Crystal & Space group & System & Theory & Remark & Result \\
\hline
AsCuPtSe$_3$ & #19 & N$_{\mathrm{Se}}$, under the most favorable growth conditions for the defect & ML-r2SCAN with HSE06 band edges & further charges may be stable & formation energy (E$_F$ = E$_g$/2) 3.1 eV \\
Dy$_3$S$_2$Cl$_5$ & #62 & H$_{\mathrm{i}}$ & an ML model of the study of a defect (r2SCAN+rVV10, against HSE06's band edges) & further charges may be stable & ΔH$_f$ of the defect at E$_F$ = E$_{VBM}$ + E$_g$/2 in its most favorable growth limit 1.7 eV \\
Al3Cr3Ga10O24 & Ia-3d & Si on Ga's site, in the growth that favours it most & ML-r2SCAN with HSE06 band edges & further charges may be stable & formation energy (E$_F$ = E$_g$/2) -0.2 eV \\
GaAl3N4 & Pmn21 & Mn on Ga's site & an ML model of the study of a defect (r2SCAN, against HSE06's band edges) & further charges may be stable & ΔH$_f$ of the defect at E$_F$ = E$_{VBM}$ + E$_g$/2 in its most favorable growth limit 1.2 eV \\
indium oxide (In$_2$O$_3$) & #167 & Si$_{\mathrm{In}}$, under the most favorable growth conditions for the defect & ML-r2SCAN with HSE06 band edges & further charges may be stable & formation energy (E$_F$ = E$_g$/2) -0.5 eV \\
potassium silver carbonate (KAgCO$_3$) & #14 & C$_{\mathrm{O}}$, under the most favorable growth conditions for the defect & ML-r2SCAN+rVV10 with HSE06 band edges & further charges may be stable & formation energy (E$_F$ = E$_g$/2) 6.6 eV \\
Ga2O3 & Cc & O vacancy, in the growth that favours it most & ML-r2SCAN+rVV10 with HSE06 band edges & further charges may be stable & formation energy (E$_F$ = E$_g$/2) 0.2 eV \\
ZnZrN$_2$ & #156 & H$_{\mathrm{i}}$, under the most favorable growth conditions for the defect & ML-r2SCAN with HSE06 band edges & further charges may be stable & formation energy (E$_F$ = E$_g$/2) 1.2 eV \\